Estimates only: a machine-learned model predicted what each named method would give, and no value below is a calculation or measurement. Some random noise has been added.

Note that the estimated HSE06 pairing energy (neutral pair from neutral constituents, isolated defects minus complex) for the complex formed by Bi substituting for N and H substituting for N in zinc-blende boron nitride is 1.9 eV.
For the complex formed by a ruthenium dopant on an indium site and a zinc interstitial defect in cubic indium(III) oxide, the estimated HSE06 association energy (neutral pair from neutral constituents, energy released on pairing) is 0.14 eV.
Property: binding energy E_b (positive if bound) for neutral defects; system: a complex of a Zr interstitial and a Ga vacancy defect in zinc blende GaSb (F-43m); estimated HSE06 value: 2.22 eV.
Density functional theory with estimated HSE06 puts the binding energy of the complex for neutral defects (energy released on pairing) for the As–Te complex (As(Zn)–Te(S)) in zinc-blende ZnS at about 1.0 eV.
Here the E_b for neutral pair from neutral constituents (> 0 is attractive) for a vacancy of Te next to C on Cd's site in zinc-blende CdTe (F-43m) is given by estimated HSE06 as 1.1 eV.
For an As_{Hf}-Taᵢ pair in orthorhombic HfO₂ (#29), we find the estimated HSE06 binding energy of the complex for neutral defects (positive means attraction) to be 3.9 eV.
The value we adopt for the estimated HSE06 complex binding energy (neutral defects, positive means attraction) of P on O's site next to interstitial Na in ZrSiO4 (I41/amd) is about 3.51 eV.
Going by estimated HSE06, the binding energy (cost of moving the two defects far apart, all species neutral) for the nearest-neighbour pair of one Zr atom adsorbed on the sheet and an adsorbed B atom in monolayer MoSe2 should be about 2.4 eV.
The association energy (neutral pair from neutral constituents, > 0 is attractive) for Cr on Al's site next to S on O's site in theta-Al2O3 (C2/m), according to estimated HSE06, is 1.16 eV.
Question: For the Te-Mn pair (Te_As–Mn_i) in zincblende GaAs (F-43m), what is the E_bind for neutral defects (> 0 is attractive) in estimated HSE06? Answer: 0.46 eV.
